Surrogate-model predictions

compound; space group; system; theory; result
wurtzite ZnO; P63mc; F on O's site next to interstitial C; ML-DFT-HSE06; E_bind (> 0 is attractive) for (F(O)-C(i))^{••} formed from F(O)^{•} + C(i)^{•} -0.49 eV
β-Si3N4; P63/m, No. 176; H-Fe pair (H(i)–Fe(i)); ML-predicted DFT-HSE06; E_bind (> 0 is attractive) for (Fe(i)-H(i))^{•} formed from Fe(i)^{×} + H(i)^{•} 0.79 eV
2H-MoS2; P63/mmc, No. 194; Si-Li pair (Si(Mo)–Li(Mo)); ML-DFT-HSE06; E_bind (> 0 is attractive) for neutral pair from neutral constituents 1.04 eV
low quartz (SiO2); -; Na-Sb pair (Na(i)–Sb(Si)); surrogate DFT-HSE06; E_bind (> 0 is attractive) for EF = Ev + Eg/2 -0.12 eV
AlN; -; N-Ca pair (N(i)–Ca(Al)); estimated DFT-HSE06; E_bind (> 0 is attractive) for (Ca(Al)-N(i))^{••} formed from Ca(Al)^{×} + N(i)^{••} 1.77 eV
InP; -; Cl-Cd pair (Cl(i)–Cd(In)); ML-DFT-HSE06; E_bind (> 0 is attractive) for (Cd(In)-Cl(i))′′ formed from Cd(In)′ + Cl(i)′ -0.16 eV
3C-SiC; -; Na-B pair (Na(i)–B(Si)); ML-estimated DFT-HSE06; E_bind (> 0 is attractive) for (B(Si)-Na(i))^{×} formed from B(Si)′ + Na(i)^{•} 0.96 eV
c-BN; -; Ni-F pair (Ni(i)–F(N)); ML-DFT-HSE06; E_bind (> 0 is attractive) for (F(N)-Ni(i))^{•••} formed from F(N)^{••} + Ni(i)^{•} -1.71 eV